ML-r2SCAN+rVV10 with HSE06 band edges gives β-Mo₂N(001)/tetragonal SnF₄(001) (remark: this method failed a lab check) an n-type Schottky barrier of 0.13 eV. ML-PBEsol + SOC predicts that Sb₂IrBe [R3̄m] has an intrinsic resistivity at 300 K of 25.8 μΩ-cm.